Properties predicted by machine learning for known or invented materials (not first-principles results):

With ML-r2SCAN meta-GGA, we obtain for Ba2Hf2SbP9 (space group I41/amd) an electronic permittivity of 11.8.
Calculations on amorphous Ge21Y16Ga11S52 with ML-r2SCAN+D3 (remark: a learned potential made the glass) yield a formation energy of -0.89 eV/atom.